Estimated by a model fitted to DFT

{"formula": "β-Ga2O3", "sg": "C2/m", "case": "hafnium incorporated on the gallium sublattice adjacent to tungsten incorporated on the gallium sublattice", "xc": "surrogate HSE06", "pair binding energy for Fermi level at the conduction band minimum (isolated defects minus complex) [eV]": 0.07}
{"formula": "4H-SiC", "sg": "P63mc", "case": "nickel incorporated on the silicon sublattice adjacent to a hydrogen interstitial defect", "xc": "ML-HSE06", "pair binding energy for Fermi level at the valence band maximum (isolated defects minus complex) [eV]": 0.84}
{"formula": "sinoite (Si2N2O)", "case": "iodine incorporated on the oxygen sublattice adjacent to yttrium incorporated on the silicon sublattice", "xc": "ML-estimated HSE06", "remark": "shallow levels aren't counted", "(+3/+2) level relative to the valence band maximum [eV]": 0.27}
{"formula": "ZrO2", "sg": "P21/c", "case": "vanadium migration by the interstitial mechanism, monoclinic, charge +2", "xc": "ML-predicted HSE06", "migration barrier [eV]": 2.67}
{"formula": "ceria (CeO2)", "case": "beryllium incorporated on the cerium sublattice adjacent to carbon incorporated on the oxygen sublattice", "xc": "estimated HSE06", "remark": "shallow levels aren't counted", "(0/-2) level's depth below the conduction band minimum [eV]": 0.45}
{"formula": "diamond-cubic C", "case": "molybdenum diffusing interstitially, charge state +2", "xc": "surrogate HSE06", "migration barrier [eV]": 3.48}
{"formula": "diamond-cubic Ge", "case": "chlorine at a substitutional site adjacent to zinc at a substitutional site", "xc": "ML-predicted HSE06", "pair binding energy for Cl_Ge⁺² + Zn_Ge⁻² → (Cl_Ge–Zn_Ge)⁰ (isolated defects minus complex) [eV]": 1.92}
{"formula": "wurtzite ZnO", "sg": "P63mc", "case": "vacancy of Zn next to interstitial O", "xc": "ML-predicted HSE06", "pair binding energy for Fermi level in the middle of the gap (isolated defects minus complex) [eV]": 1.69}
{"formula": "zinc-blende Si0.5Ge0.5", "case": "arsenic incorporated on the germanium sublattice adjacent to tungsten incorporated on the germanium sublattice, alloy with ordered site occupancy", "xc": "ML-predicted HSE06", "remark": "shallow levels aren't counted", "(+3/+2) level relative to the valence band maximum [eV]": 0.14}
{"formula": "α-GaN", "case": "lithium incorporated on the gallium sublattice adjacent to a copper interstitial defect", "xc": "ML-estimated HSE06", "pair binding energy for Li_Ga⁻¹ + Cu_i⁺² → (Li_Ga–Cu_i)⁺¹ (isolated defects minus complex) [eV]": 2.89}
{"formula": "Al2O3", "sg": "C2/m", "case": "Li migration by the vacancy mechanism, θ-phase, on Al's site, paired with a vacancy of Al, charge -5", "xc": "ML-estimated r2SCAN", "migration barrier [eV]": 2.21}
{"formula": "rutile GeO2", "case": "Va_Ge-mediated In_Ge diffusion, charge state -5", "xc": "ML-estimated HSE06", "migration barrier [eV]": 2.55}
{"formula": "rutile TiO2", "case": "boron incorporated on the titanium sublattice adjacent to a manganese interstitial defect", "xc": "ML-HSE06", "pair binding energy for B_Ti⁻¹ + Mn_i⁺⁴ → (B_Ti–Mn_i)⁺³ (isolated defects minus complex) [eV]": 1.43}
{"formula": "m-HfO2", "case": "niobium incorporated on the hafnium sublattice adjacent to zirconium incorporated on the hafnium sublattice", "xc": "estimated HSE06", "remark": "shallow levels aren't counted", "(0/-1) level relative to the valence band maximum [eV]": 4.5}
{"formula": "zinc-blende BN", "case": "carbon incorporated on the boron sublattice adjacent to rhenium incorporated on the boron sublattice", "xc": "ML-predicted HSE06", "pair binding energy for C_B⁺¹ + Re_B⁰ → (C_B–Re_B)⁺¹ (isolated defects minus complex) [eV]": 0.59}
{"formula": "ordered Hf0.5Zr0.5O2", "sg": "Pc", "case": "fluorine incorporated on the oxygen sublattice adjacent to a sodium interstitial defect, alloy with ordered site occupancy", "xc": "surrogate HSE06", "pair binding energy for neutral defects (isolated defects minus complex) [eV]": 0.61}
{"formula": "zinc-blende ZnS", "sg": "F-43m", "case": "iron incorporated on the zinc sublattice adjacent to a carbon interstitial defect", "xc": "ML-HSE06", "remark": "shallow levels aren't counted", "(-1/-2) level relative to the valence band maximum [eV]": 2.8}
{"formula": "zinc-blende GaAs", "sg": "F-43m", "case": "O on As's site next to P on As's site", "xc": "ML-HSE06", "pair binding energy for neutral defects (isolated defects minus complex) [eV]": 0.12}
{"formula": "wurtzite AlN", "case": "lithium incorporated on the aluminum sublattice adjacent to a vanadium interstitial defect", "xc": "ML-HSE06", "remark": "shallow levels aren't counted", "(0/-1) level's depth below the conduction band minimum [eV]": 1.68}
{"formula": "La2O3", "sg": "P-3m1", "case": "Re migration by the interstitial mechanism, hexagonal, charge +2", "xc": "ML-estimated r2SCAN", "migration barrier [eV]": 1.65}
{"formula": "cubic In2O3", "case": "zirconium incorporated on the indium sublattice adjacent to a nickel interstitial defect", "xc": "ML-HSE06", "pair binding energy for Fermi level in the middle of the gap (isolated defects minus complex) [eV]": -0.83}
{"formula": "MgO", "sg": "Fm-3m", "case": "oxygen divacancy", "xc": "ML-estimated HSE06", "remark": "shallow levels aren't counted", "(+4/+3) level relative to the valence band maximum [eV]": 1.9}
{"formula": "ZrSiO4", "sg": "I41/amd", "case": "Sc on Si's site next to Sn on Si's site", "xc": "ML-predicted HSE06", "remark": "shallow levels aren't counted", "(+1/0) level relative to the valence band maximum [eV]": 0.39}
{"formula": "zircon-type HfSiO4", "case": "scandium incorporated on the silicon sublattice adjacent to a nickel interstitial defect", "xc": "ML-estimated HSE06", "pair binding energy for Sc_Si⁻¹ + Ni_i⁻² → (Sc_Si–Ni_i)⁻³ (isolated defects minus complex) [eV]": -0.25}
{"formula": "β-Si3N4", "case": "phosphorus incorporated on the silicon sublattice adjacent to a lithium interstitial defect", "xc": "surrogate HSE06", "pair binding energy for neutral defects (isolated defects minus complex) [eV]": 3.55}
{"formula": "rutile SnO2", "case": "tungsten diffusing interstitially, charge state +5", "xc": "ML-HSE06", "migration barrier [eV]": 1.54}
{"formula": "alpha-SnO", "sg": "P4/nmm", "case": "cadmium incorporated on the tin sublattice adjacent to potassium incorporated on the tin sublattice", "xc": "ML-estimated HSE06", "pair binding energy for Fermi level in the middle of the gap (isolated defects minus complex) [eV]": 0.12}
{"formula": "tetragonal SrTiO3", "sg": "I4/mcm", "case": "calcium incorporated on the titanium sublattice adjacent to cadmium incorporated on the titanium sublattice", "xc": "ML-estimated HSE06", "pair binding energy for Ca_Ti⁰ + Cd_Ti⁰ → (Ca_Ti–Cd_Ti)⁰ (isolated defects minus complex) [eV]": 0.41}
{"formula": "CuAu-I ordered In0.5Ga0.5As", "case": "aluminum incorporated on the indium sublattice adjacent to a nitrogen interstitial defect, alloy with ordered site occupancy", "xc": "ML-HSE06", "pair binding energy for neutral defects (isolated defects minus complex) [eV]": 0.46}
{"formula": "BeO", "sg": "P63mc", "case": "Ga migration by the interstitial mechanism, wurtzite, charge +1", "xc": "ML-predicted r2SCAN", "migration barrier [eV]": 0.84}